Machine-learning estimates, not calculations

At the ML-predicted r²SCAN+rVV10 level, Pm-3m NiAl(111) on P4/nmm InBi(001) shows a work of separation of 2.14 J/m².
According to ML-predicted r²SCAN+rVV10, I4/mmm TiH2(101) on Pm-3m NbRh3(100) has a work of separation of 3.92 J/m².
At the ML-predicted r²SCAN+rVV10 level, the In(101) [I4/mmm]/CrN(100) [Fm3̄m] interface (remark: this method failed a lab check: work of separation) shows a work of separation of 0.82 J/m².
According to ML-predicted r²SCAN+rVV10, the C(0001) [P6₃/mmc]/ZrW₂(111) [Fd3̄m] interface has a work of separation of 1.52 J/m².